Estimates, from a fitted model

compound | ML-estimated forbidden gap [electronvolts]
Gd₂ZnMnO₆ 2.28
Y₃Si₆P₁₁ 1.14
NiH2MoO5 2.88
Rb0.2K1.8ZnF4 7.51
BaSm₂Se₄ 2.14
CaEr₂S₄ 2.92
BMg₃CNBr₂ 3.59
Pb₀.₈Sr₀.₂S 1.19
La₆ReW₂Cl₆O₁₄ 2.17
KSi₂Ni₃Au₃O₁₂ 2.47
Mn₇N₄Cl₂O₁₆ 3.58
HoIO 4.53
Rb2.1K0.9SmAs2S8 2.28
Ti0.7268Ge0.2422Ga0.026Mo0.005O2 3.22
AsDyS4 2.38
Cd₄As₃ 0.25
Fe₀.₂Pt₀.₈S 0.93
Cs₂Pd₀.₃Pb₀.₇Br₆ 1.62
BaSr₅Te₆ 3.34
Li₃BAs₂ 1.93
Ho₀.₉₇Sm₀.₀₃N 1.77
Al₄Ga₂O₉ 7.07
Yb0.45Tb0.55VO4 3.47
Ca₃P₃Sm 1.19